Surrogate-model predictions

{"formula": "Pm-3m ScPt3(100) on Pnma CaTiO3(010)", "xc": "estimated r2SCAN+rVV10", "remark": "this method failed a lab check: work of separation", "work of separation [J/m²]": 2.69}
{"formula": "cerium(001) coating on rock salt-type lithium chloride (110)", "xc": "estimated r2SCAN+rVV10", "remark": "this method failed a lab check: a work of adhesion's change between two substrates", "work of separation [J/m²]": 0.6}
{"formula": "orthorhombic YGe3(010) on a tetragonal Ir3Si(110) substrate", "xc": "estimated r2SCAN+rVV10", "work of separation [J/m²]": 5.03}
{"formula": "cubic uranium trioxide (110) on a cubic gallium antimonide (100) substrate", "xc": "estimated r2SCAN+rVV10", "work of separation [J/m²]": 0.75}
{"formula": "rhombohedral strontium nitride bromide (10-14) on a hexagonal gallium(II) sulfide (0001) substrate", "xc": "estimated r2SCAN+rVV10", "work of separation [J/m²]": 0.41}
{"formula": "cubic ruthenium aluminide (111) on a hexagonal lanthanum fluoride selenide (0001) substrate", "xc": "estimated r2SCAN+rVV10", "remark": "this method failed a lab check: work of separation", "work of separation [J/m²]": 1.54}
{"formula": "Pnma SrZrO3(010) on Fd-3m CoAl2O4(100)", "xc": "estimated r2SCAN+rVV10", "work of separation [J/m²]": 2.34}
{"formula": "tetragonal pentaniobium trisilicide (101) on a tetragonal copper dialuminide (211) substrate", "xc": "estimated r2SCAN+rVV10", "work of separation [J/m²]": 3.34}
{"formula": "I4/mcm Ir3Si(101) on Pnma Ca2Ge(001)", "xc": "estimated r2SCAN+rVV10", "remark": "this method failed a lab check: work of separation", "work of separation [J/m²]": 2.72}
{"formula": "P63/mcm Ta5N6(10-10) on Fd-3m LaRu2(100)", "xc": "estimated r2SCAN+rVV10", "work of separation [J/m²]": 4.08}
{"formula": "hexagonal Nb2AlC(0001) on a rhombohedral RbLaO2(0001) substrate", "xc": "estimated r2SCAN+rVV10", "remark": "this method failed a lab check: work of separation", "work of separation [J/m²]": 0.35}
{"formula": "cubic aluminum(100) on a tetragonal tin dioxide (100) substrate", "xc": "estimated r2SCAN+rVV10", "remark": "this method failed a lab check: work of separation", "work of separation [J/m²]": 2.67}
{"formula": "Fm-3m BaSe(100) on I4/mmm Rb2HgO2(001)", "xc": "estimated r2SCAN+rVV10", "work of separation [J/m²]": 0.2}
{"formula": "Pm-3m Ti3AlN(111) on Pm-3m CuAu3(110)", "xc": "estimated r2SCAN+rVV10", "work of separation [J/m²]": 3.47}
{"formula": "Cmcm ZrSi2(010) on Cmcm AgCuS(010)", "xc": "estimated r2SCAN+rVV10", "remark": "this method failed a lab check: work of separation", "work of separation [J/m²]": 2.34}
{"formula": "orthorhombic tantalum monoboride (001) on a tetragonal MnPd(101) substrate", "xc": "estimated r2SCAN+rVV10", "work of separation [J/m²]": 3.84}